Machine-learning estimates, not calculations

ML-estimated r2SCAN+rVV10 gives Sn(100) on TaB(101) (remark: this method has passed no lab check, and failed one on pairs that react) a reversible work per unit area to separate the interface into two free surfaces of 2.19 J m⁻². ML-estimated r2SCAN+rVV10 gives tetragonal TaP(101)/tetragonal MnF$_2$(101) (remark: this method failed a lab check: work of separation) a work per unit area to separate the interface into two free surfaces of 1.22 J m⁻². ML-estimated r2SCAN+rVV10 gives P2/c GdTaO4(010) on R-3m MgAl2Se4(0001) a work per unit area to separate the interface into two free surfaces of 0.28 J m⁻². ML-estimated r2SCAN+rVV10 gives CuAu-I-type MnPt(001)/TiSi$_2$(001) (Fddd) a work per unit area to separate the interface into two free surfaces of 3.65 J m⁻². ML-estimated r2SCAN+rVV10 predicts that orthorhombic Nb$_3$B$_4$(001)/rutile-type IrO$_2$(110) has a work per unit area to separate the interface into two free surfaces of 5.02 J m⁻². ML-estimated r2SCAN+rVV10 gives Fm-3m SrF2(111) on P-3m1 Ge2Sb2Te5(0001) a work per unit area to separate the interface into two free surfaces of 0.28 J m⁻². ML-estimated r2SCAN+rVV10 gives hexagonal MgB$_2$(10$\bar{1}$1)/cubic Pd$_{13}$Te$_3$(111) a work per unit area to separate the interface into two free surfaces of 3.1 J m⁻². ML-estimated r2SCAN+rVV10 gives tetragonal Ni$_3$P(100)/monoclinic TiO(201) a work per unit area to separate the interface into two free surfaces of 3.49 J m⁻². ML-estimated r2SCAN+rVV10 gives orthorhombic TlAgTe(001)/tetragonal SnO$_2$(101) a work per unit area to separate the interface into two free surfaces of 0.88 J m⁻². ML-estimated r2SCAN+rVV10 predicts that full-Heusler Co$_2$FeAl(111)/hexagonal Pt$_2$Si$_3$(0001) has a work per unit area to separate the interface into two free surfaces of 5.14 J m⁻². ML-estimated r2SCAN+rVV10 predicts that Sb(0001) on ZnO(11$\bar{2}$0) (remark: this method failed a lab check: a work of adhesion's change between two substrates) has a reversible work per unit area to separate the interface into two free surfaces of 0.55 J m⁻². ML-estimated r2SCAN+rVV10 gives cubic ScPt(110)/hexagonal Ti$_2$GaC(10$\bar{1}$0) a work per unit area to separate the interface into two free surfaces of 1.81 J m⁻². ML-estimated r2SCAN+rVV10 gives Fm-3m Rb2SnCl6(110) on Pnma Sr3GeO(100) a work per unit area to separate the interface into two free surfaces of 1.4 J m⁻². ML-estimated r2SCAN+rVV10 predicts that hexagonal YGa$_2$(10$\bar{1}$1)/tetragonal CdGeAs$_2$(100) (remark: this method failed a lab check: work of separation) has a work per unit area to separate the interface into two free surfaces of 1.42 J m⁻². ML-estimated r2SCAN+rVV10 gives B1 KF(100)/tetragonal Pr$_2$O$_2$Te(101) a work per unit area to separate the interface into two free surfaces of 0.58 J m⁻². ML-estimated r2SCAN+rVV10 gives L12 Ni$_3$Si(110)/cubic ZnSe(110) (remark: this method failed a lab check: work of separation) a work per unit area to separate the interface into two free surfaces of 1.87 J m⁻². ML-estimated r2SCAN+rVV10 predicts that tetragonal NbTe$_4$(100)/tetragonal Bi$_2$O$_2$Te(101) (remark: this method failed a lab check: work of separation) has a work per unit area to separate the interface into two free surfaces of 0.38 J m⁻². ML-estimated r2SCAN+rVV10 gives I-42d CuInS2(103) on Ibam SiS2(100) a work per unit area to separate the interface into two free surfaces of 0.28 J m⁻². ML-estimated r2SCAN+rVV10 gives fcc Cu(110)/tetragonal KN$_3$(100) (remark: this method failed a lab check: work of separation) a work per unit area to separate the interface into two free surfaces of 0.71 J m⁻². ML-estimated r2SCAN+rVV10 predicts that rutile-type IrO$_2$(100)/orthorhombic CaTiO$_3$(001) (remark: this method failed a lab check: work of separation) has a work per unit area to separate the interface into two free surfaces of 2.43 J m⁻². ML-estimated r2SCAN+rVV10 gives hexagonal Hf$_5$Ge$_3$(10$\bar{1}$0)/monoclinic SrNb$_2$O$_6$(010) (remark: this method failed a lab check: work of separation) a work per unit area to separate the interface into two free surfaces of 2.34 J m⁻². ML-estimated r2SCAN+rVV10 gives P-31m BaSb2O6(11-20) on P-1 HfZrO4(110) [baddeleyite (110)] a work per unit area to separate the interface into two free surfaces of 1.37 J m⁻². ML-estimated r2SCAN+rVV10 predicts that hexagonal AlB$_2$(10$\bar{1}$2)/body-centered cubic Na(100) has a work per unit area to separate the interface into two free surfaces of 1.37 J m⁻². ML-estimated r2SCAN+rVV10 predicts that hexagonal Ta$_2$GaC(0001)/hexagonal NdGa$_2$(0001) has a work per unit area to separate the interface into two free surfaces of 3.67 J m⁻². ML-estimated r2SCAN+rVV10 gives trigonal Ge$_2$As$_2$Te$_5$(0001)/tetragonal AgYTe$_2$(101) a work per unit area to separate the interface into two free surfaces of 0.32 J m⁻². ML-estimated r2SCAN+rVV10 predicts that tetragonal TeO$_2$(101)/tetragonal YPO$_4$(110) has a work per unit area to separate the interface into two free surfaces of 0.56 J m⁻². ML-estimated r2SCAN+rVV10 predicts that Nb(110) on Nb2C(01−11) (anti-CdI2 structure) (remark: this method has passed no lab check, and failed one on pairs that react) has a reversible work per unit area to separate the interface into two free surfaces of 4.16 J m⁻². ML-estimated r2SCAN+rVV10 gives cubic SrMg(100)/face-centered cubic Al(110) a work per unit area to separate the interface into two free surfaces of 1.91 J m⁻². ML-estimated r2SCAN+rVV10 predicts that cubic KBr(100)/tetragonal BaHfN$_2$(001) has a work per unit area to separate the interface into two free surfaces of 0.34 J m⁻². ML-estimated r2SCAN+rVV10 gives tetragonal Nb$_4$O$_5$(100)/SiO$_2$(001) (P4$_1$2$_1$2) (remark: this method failed a lab check: work of separation) a work per unit area to separate the interface into two free surfaces of 2.95 J m⁻². ML-estimated r2SCAN+rVV10 gives hexagonal Nb$_2$AlC(0001)/TaN(11$\bar{2}$0) (P$\bar{6}$2m) a work per unit area to separate the interface into two free surfaces of 4.58 J m⁻². ML-estimated r2SCAN+rVV10 gives Im-3m V(100) on P63/mmc Cr2AlC(10-10) a work per unit area to separate the interface into two free surfaces of 3.66 J m⁻².